Learned estimates of DFT results for known or invented materials (not simulated directly).

With ML-r2SCAN, we obtain for the (100) surface plane of AlAsO4 (C222_1) (from the bulk band edges) an E_vac − E_VBM of 9.5 eV. Calculations on the (001) surface of NaErW2O8 (C2/c) (from the bulk band edges) with ML-HSE06 (remark: 4f levels left out) yield an E_vac − E_VBM of 8.8 eV. With ML-r2SCAN, we obtain for the (100) surface plane of C3H4KN9O3 (P-1) (from the bulk band edges) an E_vac − E_VBM of 6.3 eV. With ML-r2SCAN, we obtain for the (11-1) surface plane of FrO6UV (P2_1/c) (from the bulk band edges) an E_vac − E_VBM of 6.7 eV. Calculations on the (010) surface of MgB2S4O16 (P-1) (from the bulk band edges) with ML-HSE06 yield an E_vac − E_VBM of 10.8 eV. With ML-r2SCAN+rVV10, we obtain for the (101) surface plane of AgGaTe4Zn2 (I-42m) (from the bulk band edges) an E_vac − E_VBM of 5.2 eV. Calculations on the (011) surface plane of Mg2O7Ta2 (C2/c) (from the bulk band edges) with ML-HSE06 yield an E_vac − E_VBM of 9.1 eV. With ML-r2SCAN, we obtain for the (0001) surface plane of La2O5Sr2 (R-3m) (from the bulk band edges) an E_vac − E_VBM of 5.3 eV. With ML-r2SCAN, we obtain for the (10-1) surface plane of P2RbS6Sb (P2_1) (from the bulk band edges) an E_vac − E_VBM of 6.0 eV. Calculations on the (11-1) surface plane of ClCsFe3Na2O14P4 (C2/c) (from the bulk band edges) with ML-r2SCAN yield an E_vac − E_VBM of 4.8 eV. With ML-HSE06, we obtain for the (10-11) surface plane of ordered RuSe1.5S0.5 (R-3) (from the bulk band edges) an E_vac − E_VBM of 5.8 eV. With ML-r2SCAN, we obtain for the (010) surface plane of Ge2O7V2 (P-1) (from the bulk band edges) an E_vac − E_VBM of 5.7 eV.